{"compound": "Fm-3m HfN(100) on P3121 BaZnO2(10-10)", "method": "ML-r²SCAN+rVV10 with HSE06 band edges", "remark": "this method failed a lab check", "Φ_Bn [eV]": 0.38}
{"compound": "Ta2B(101) contact on Ge2Sb2Te5(0001)", "method": "ML-r²SCAN+rVV10 with HSE06 band edges", "remark": "this method failed a lab check", "Φ_Bn [eV]": 0.12}
{"compound": "MnIr(110) contact on BAs(111)A, fit 3", "method": "ML-r²SCAN+rVV10 with HSE06 band edges", "remark": "this method failed a lab check", "Φ_Bn [eV]": 1.28}
{"compound": "P42/mnm IrO2(110) on P4/nmm LiOH(001)", "method": "ML-r²SCAN+rVV10 with HSE06 band edges", "remark": "this method failed a lab check", "Φ_Bn [eV]": 3.86}